| crystal | space group | case | theory | γ_surf [J/m^2] |
|---|---|---|---|---|
| PbSc₂(SeO₃)₄ (11-1) surface | #1 | - | ML-DFT (r2SCAN) | 0.49 |
| ZrNb₃Sn₂C₂ (01-13) surface | #156 | - | ML-DFT (r2SCAN) | 1.75 |
| Mg₄PbSi (210) surface | #123 | - | ML-DFT (r2SCAN) | 0.67 |
| BaCaCo4Si4 | R3m | (11-20) surface | ML-DFT (r2SCAN) | 1.40 |